Estimated by a model fitted to DFT

| Compound | Functional | Remark | Result |
|---|---|---|---|
| Ba(110)/W5Si3-structured W5Si3(101) interface | ML-estimated r²SCAN+rVV10 | this method has passed no lab check, and failed one on pairs that react | ideal work of separation (W_sep) 2.11 J m-2 |
| Ti2AlC(0001) on top of TlF(100) | ML-estimated r²SCAN+rVV10 | this method failed a lab check: work of separation | separation work 1.02 J m-2 |
| TiSb2(101) on top of Lu(10-10) | ML-estimated r²SCAN+rVV10 | - | separation work 2.46 J m-2 |
| FeRh(100) on top of IrO2(110) | ML-estimated r²SCAN+rVV10 | - | separation work 4.52 J m-2 |
| TaAs2(10-1) on top of Y3Ge5(010) | ML-estimated r²SCAN+rVV10 | - | separation work 1.47 J m-2 |
| RuO2(100) on top of CsF(100) | ML-estimated r²SCAN+rVV10 | this method failed a lab check: work of separation | separation work 0.41 J m-2 |
| Rh(111) on top of Sr2B2O5(101) | ML-estimated r²SCAN+rVV10 | this method failed a lab check: work of separation | separation work 0.68 J m-2 |
| NaNO3(10-11) on top of AlN(11-20) | ML-estimated r²SCAN+rVV10 | - | separation work 0.75 J m-2 |